Output of a DFT surrogate for real and hypothetical materials (not simulated directly):

ML-r²SCAN with HSE06 band edges run on Y2In on β-Ga2O3(001) (remark: this method failed a lab check) finished: Schottky barrier Φn = -0.07 eV
ML-r²SCAN with HSE06 band edges run on PdSn4 in contact with AlSb(110) (remark: this method failed a lab check) finished: Schottky barrier Φn = 1.02 eV
ML-r²SCAN with HSE06 band edges run on PtSn4 in contact with GaAs(100) (remark: this method failed a lab check) finished: Schottky barrier Φn = 0.70 eV
ML-r²SCAN with HSE06 band edges run on ZrB12 in contact with β-Ga2O3(010) (remark: this method failed a lab check) finished: Schottky barrier Φn = 0.21 eV